Properties predicted by machine learning for materials that may not exist

ML-r²SCAN+D3 run on amorphous As₃₂Ga₁₈S₅₀ (remark: a learned potential made the glass) finished: formation energy = -0.29 eV/atom
an ML model of the study of adsorption in HSE06+D4 (starting from r²SCAN's structures) run on FeP₁₂Rh₇ (P4₃22, no. 95), (100) surface finished: energy of adsorption of CO from the D4-corrected HSE06 hybrid functional = -1.48 eV